To the reader: each result here is what a machine-learned model estimates the named functional would give, not a calculation or measurement. Some random noise has been added.

We consider interstitial O as a nearest neighbour of the Cu-on-Ge substitution in SiGe, ordered as zinc blende (the real alloy is random), for which the ML-HSE06 binding energy (cost of moving the two defects far apart, all species neutral) is 0.8 eV.
For a system consisting of a defect pair in SnO with Al at a site normally held by Sn next to one W atom in place of a host Sn atom, the ML-HSE06 pair stabilization energy (energy saved by combining two neutral defects into a neutral complex) is 0.04 eV.
When the Ni(111)/polar orthorhombic hafnia-type ZrO2(100) stack with C impurities at 6.5e14 cm⁻² between the layers (remark: this method failed a lab check: a work of adhesion's change between two substrates) is treated with ML-r2SCAN+rVV10, the relaxed separation work is about 1.3 J/m2.
Note that the ML-r2SCAN segregation energy per atom (most stable interface position minus a position inside the semiconductor) for Zr at an interstitial site at the Si(110) face beneath a layer of W (bcc) (remark: an idealized interface) is -2.52 eV.
For the Co(0001)/TiO2(100) (rutile structure) stack with O impurities at 2.5e14 cm⁻² between the layers (remark: this method failed a lab check: a work of adhesion's change between two substrates), the ML-r2SCAN+rVV10 work of separation (relaxed separated slabs minus the joined interface, per unit area, with the impurity on its preferred side) is 0.8 J/m2.
